Estimates, from a fitted model

For each compound: ML-estimated optical refractive index; ML-estimated volume per atom [Å³]; ML-estimated linear thermal expansion coefficient [10⁻⁶/K]
Ge2K3O7Rh [C2/c] | 1.74 15.55 19.4
H12O12Sc2Sr3 | 1.66 9.85 16.7
Rh2S6Te | 3.88 18.27 9.3
MgIrO3 [R-3c] | 1.98 10.21 7.6
CsRhI4 | 2.53 40.1 33.4
GeAu2F10 | 1.57 14.59 24.5
Tl2PtI6 | 3.07 36.7 34.1
BCa6NO10 [Pmmn] | 1.72 12.91 13.7
F2 | 1.41 15.15 44.1
SrCl2O6 | 1.56 15.37 35.9
F11MgMn3Rb3 | 1.46 14.99 17.6
As4CdSn3Sr | 4.19 26.0 14.3
SrMnSeO6 | 1.98 12.65 9.0
MgSi(BO3)2 | 1.69 8.53 7.3
Cl3H4IO | 1.77 18.33 34.7
CGeO4 | 1.61 12.71 13.8
Cs2Mg12Ni5O27S3 | 1.68 12.34 11.8
H3P [P2_13] | 1.70 13.78 28.6
CaSeO3 [P21/c] | 1.78 14.39 18.3
NiO12V4Zn | 2.15 12.56 7.9
BaSe4Y2 | 2.55 28.4 12.5
Hg2Sb2S4.5Se0.5 | 3.34 24.7 17.2
Ga2Mg2N4Sr [Cm] | 2.30 12.86 8.9
AlHO5TiZn | 1.97 9.89 9.1
Cl15CoCs7Hg3 | 1.66 33.3 30.7
As2CuO6 | 2.00 10.15 8.5
B6Mg9MoS20 | 2.25 18.55 11.4
Mg0.88Ca0.12O | 1.75 9.91 11.8
Al4Br17K5 | 1.64 34.5 34.6
BeLiO4V | 1.84 10.94 12.3
Rb2AgNdF6 | 1.47 18.77 19.4
NiRh2O4 [Fd-3m] | 2.70 10.83 7.2